{"compound": "VRbOBr4", "space_group": "#5", "method": "ML-r²SCAN+rVV10 shifted to the HSE06 gap", "index of refraction n for 589 nm light": 2.6}
{"compound": "LiNaSO4", "space_group": "P-3m1", "method": "ML-r²SCAN shifted to the HSE06 gap", "index of refraction n for 589 nm light": 1.5}
{"compound": "CuTlSe4", "space_group": "#14", "method": "ML-r²SCAN+rVV10 shifted to the HSE06 gap", "index of refraction n for 589 nm light": 3.6}
{"compound": "CaFeSiO5", "space_group": "C2/c", "method": "ML-r²SCAN shifted to the HSE06 gap", "index of refraction n for 589 nm light": 2.7}
{"compound": "titanium(III) fluoride (TiF3)", "space_group": "#12", "method": "ML-r²SCAN+U+rVV10 shifted to the HSE06 gap", "index of refraction n for 589 nm light": 1.6}
{"compound": "double perovskite TiMgGd2O6", "method": "ML-r²SCAN shifted to the HSE06 gap", "index of refraction n for 589 nm light": 2.1}
{"compound": "Ni3Fe2(SeO3)6", "space_group": "P21/c", "method": "ML-r²SCAN+U shifted to the HSE06 gap", "index of refraction n for 589 nm light": 2.1}
{"compound": "CrMn3O8", "space_group": "C2/m", "method": "ML-r²SCAN+rVV10 shifted to the HSE06 gap", "index of refraction n for 589 nm light": 2.9}
{"compound": "MgInHf2Mn2O8", "space_group": "Cmc21", "method": "ML-r²SCAN+U", "index of refraction n for 589 nm light": 2.2}
{"compound": "ZnZrNa6H3F9", "space_group": "#2", "method": "ML-r²SCAN shifted to the HSE06 gap", "index of refraction n for 589 nm light": 1.5}
{"compound": "RhLiCs2F6", "space_group": "#225", "method": "ML-r²SCAN shifted to the HSE06 gap", "index of refraction n for 589 nm light": 1.6}
{"compound": "magnesium silicon arsenide (MgSiAs2)", "space_group": "#122", "method": "an ML model of an independent-particle absorption spectrum (r²SCAN+rVV10, shifted to HSE06's gap)", "index of refraction n for 589 nm light": 3.3}
{"compound": "Cs2Nd2HfTe6", "space_group": "C2/m", "method": "ML-r²SCAN+rVV10 shifted to the HSE06 gap", "index of refraction n for 589 nm light": 3.1}
{"compound": "Bi2MgMnSe4Br2", "space_group": "C2/m", "method": "ML-r²SCAN shifted to the HSE06 gap", "index of refraction n for 589 nm light": 3.4}
{"compound": "Cu3V2O8", "space_group": "#146", "method": "ML-r²SCAN shifted to the HSE06 gap", "index of refraction n for 589 nm light": 2.3}
{"compound": "RhRb2I2Br4", "space_group": "#139", "method": "ML-r²SCAN+U shifted to the HSE06 gap", "index of refraction n for 589 nm light": 2.1}
{"compound": "PuPb2RbBr8", "space_group": "#10", "method": "ML-r²SCAN+rVV10 shifted to the HSE06 gap", "index of refraction n for 589 nm light": 1.9}
{"compound": "Mg4RbP3", "space_group": "#123", "method": "ML-r²SCAN shifted to the HSE06 gap", "index of refraction n for 589 nm light": 2.7}
{"compound": "YSiMoO6", "space_group": "#149", "method": "ML-r²SCAN+U shifted to the HSE06 gap", "index of refraction n for 589 nm light": 2.3}
{"compound": "SnCdRbCsTe4", "space_group": "#12", "method": "ML-r²SCAN+rVV10 shifted to the HSE06 gap", "index of refraction n for 589 nm light": 2.9}
{"compound": "ScKCs2Sb2", "space_group": "#72", "method": "ML-r²SCAN+rVV10 shifted to the HSE06 gap", "index of refraction n for 589 nm light": 3.1}
{"compound": "InLa3O6", "space_group": "#36", "method": "ML-r²SCAN shifted to the HSE06 gap", "index of refraction n for 589 nm light": 2.0}
{"compound": "MgZn5W2O12", "space_group": "I4/mmm", "method": "ML-r²SCAN shifted to the HSE06 gap", "index of refraction n for 589 nm light": 2.2}
{"compound": "TaMnO3F", "space_group": "#2", "method": "ML-r²SCAN+U shifted to the HSE06 gap", "index of refraction n for 589 nm light": 1.9}